Output of a DFT surrogate for possibly hypothetical materials (not first-principles results):

Formula & Space group & Method & Result \\
\hline
Y2Pd3AgGe4 & P-4m2 & ML-r2SCAN & plasma frequency 5.14 eV \\
trigonal Y2Ga3Sn3W9 & P-3m1 & ML-r2SCAN, from the Fermi surface & mean plasma frequency 2.77 eV \\
BaEu3Zn3Sn9 & Pnnm & ML-r2SCAN & plasma frequency 1.78 eV \\
Nd3Zn6Si5 & Pmmn & ML-r2SCAN & plasma frequency 3.08 eV \\
orthorhombic YbIr & Cmcm & ML-r2SCAN & plasma frequency 2.83 eV \\
cubic ordered Hg0.75Zn0.25Te & P-43m & ML-r2SCAN+rVV10 & plasma frequency 1.03 eV \\
tetragonal Sc2CoPdC & P4/mmm & ML-r2SCAN & plasma frequency 3.63 eV \\
Ni4Zn5 & I4/mmm & ML-r2SCAN & plasma frequency 5.44 eV \\
monoclinic LaSc2CuNiP3 & P2_1/m & ML-r2SCAN & plasma frequency 2.12 eV \\
tetragonal SmAuBi2 & P4/nmm & ML-r2SCAN & plasma frequency 4.80 eV \\
orthorhombic Fe5RhIr6 & Cmmm & ML-r2SCAN & plasma frequency 3.40 eV \\
CaNiRuAs2 & I-4m2 & ML-r2SCAN & plasma frequency 3.71 eV \\
Ni5Ge4Si & P21/c & ML-r2SCAN & plasma frequency 4.50 eV \\
Sc3Cu2Al4 & C2/m & ML-r2SCAN & plasma frequency 3.63 eV \\
orthorhombic Ca2Ir5Ga4 & Fmmm & ML-r2SCAN & plasma frequency 3.35 eV \\
rhombohedral Y3FeCo8 & R-3m & ML-r2SCAN & plasma frequency 3.10 eV \\
hexagonal LiVSi2N4 & P6_3/mmc & ML-r2SCAN & plasma energy in r2SCAN 0.96 eV \\
orthorhombic Cu5Se4 & Amm2 & ML-r2SCAN, from the Fermi surface & mean plasma frequency 3.29 eV \\
tetragonal Sr2ZnPd7RhAu & P4/mmm & ML-r2SCAN & plasma frequency 3.17 eV \\
monoclinic Ce2PuN2Sb2 & C2/m & ML-r2SCAN & plasma frequency 0.97 eV \\
Ta3In & Fm-3m & ML-r2SCAN & plasma frequency 4.37 eV \\
Cu5Ag2Bi2 & C2/m & ML-r2SCAN & plasma frequency 4.93 eV \\
MoMn2Rh5 & I4/mmm & ML-r2SCAN & plasma frequency 4.14 eV \\
monoclinic HfMg7PtAu2 & C2/m & ML-r2SCAN & plasma frequency 3.98 eV \\
tetragonal La4Co3Bi8 & P-4m2 & ML-r2SCAN+rVV10 & plasma frequency 3.38 eV \\
monoclinic Sc4Zr2SiS5 & C2/m & ML-r2SCAN & plasma frequency 4.15 eV \\
monoclinic Zn12Ni3PtRh8 & P2/m & ML-r2SCAN & plasma frequency 5.27 eV \\
trigonal ordered HgTe0.2Se0.8 & P3m1 & ML-r2SCAN+rVV10 & plasma frequency 0.33 eV \\
tetragonal Ti2Sr5Bi3O2 & I4/mmm & ML-r2SCAN+rVV10 & plasma frequency 1.47 eV \\
La4ScAg3 & Pmmm & ML-r2SCAN & plasma frequency 3.06 eV \\
La2Pt6TeB & R-3m & ML-r2SCAN & plasma frequency 3.17 eV \\
monoclinic CaAu8Ga2 & C2/m & ML-r2SCAN & plasma frequency 5.16 eV \\